Properties predicted by machine learning for materials that may not exist (not calculations):

We ran ML-r2SCAN on Fe2IrMn4Si (I-42d) and found that its shear modulus is 67 GPa.
We ran ML-r2SCAN on CdTiO3 (R-3c) and found that its shear modulus is 96 GPa.
When Bi10GdIn14O48Sc7 (P-1) is calculated with ML-r2SCAN, the shear modulus is 59 GPa.
When SrCaPt2S4 (Amm2) is calculated with ML-r2SCAN, the shear modulus is 20.9 GPa.